Machine-learning estimates, not calculations

According to estimated HSE06, the first-neighbour pair formed by a single Se atom replacing O and O at an interstitial site in β-Ga2O3 (remark: shallow levels aren't counted) has a transition level below conduction band (0/-2) of 0.91 eV.

At the surrogate HSE06 level, P substituting for Ge beside N substituting for Ge in diamond-cubic Ge shows a binding energy for N_Ge(-1) + P_Ge(+1) → N_Ge–P_Ge(0) of 1.1 eV.

According to ML-estimated HSE06, the Ta-on-Zr substitution as a nearest neighbour of Te at a site normally held by O in Hf0.5Zr0.5O2 in hafnia's polar orthorhombic form, with Hf and Zr in alternate (001) planes has a binding energy of the neutral pair of 0.58 eV.

According to ML-predicted HSE06, the nearest-neighbour configuration of Pd at a site normally held by Si and a single Bi atom replacing Si in diamond cubic Si has a binding energy (positive if they attract) (Fermi level at the valence band's top) of -0.19 eV.